Estimated by a model fitted to DFT

4H-SiC [P63mc], first-neighbour pair formed by B on the Si sublattice and F substituting for C
functional: ML-estimated HSE06
binding energy for all-neutral constituents: 4.21 eV